Estimates from a network trained on simulations

[ML-r²SCAN] AlPa2NbN6 (P21/c), (011) surface: ionization potential = 5.23 eV
[ML-r²SCAN] MgRh2 (Fd-3m): resistivity at 300 K = 38.3 μΩ cm